Values estimated by a neural network for possibly hypothetical materials (not first-principles results)

With ML-r²SCAN, we obtain for Rb3NaEu4Re4Cl36 (Pnma) a plasma energy of 0.27 eV.
Calculations on Pd7PbPt2As2 (Fddd) with ML-HSE yield a predicted band gap Eg of 0.00 eV.